Formula & Symmetry & Case & Theory & Work function φ [eV] \\
\hline
ZnGa & Pbcm & (110) surface & ML-r2SCAN & 4.2 \\
Mo3Ge2N2 & Pbcm & (011) surface & ML-r2SCAN & 4.5 \\
PtTa2 & Fm-3m & (111) surface & ML-r2SCAN & 4.2 \\
IrTa & P4/nmm & (001) facet & ML-r2SCAN & 4.8 \\